Machine-learning estimates, not calculations

crystal, case, functional, result
ferroelectric orthorhombic HfO2, Te on the O sublattice directly beside one Ta atom in place of a host Hf atom, ML-HSE06, binding energy of the pair in charge state -1 1.05 eV
silicon, S in place of one Si atom beside a Mn_Si substitution, ML-HSE06, pair binding energy at total charge +1 1.57 eV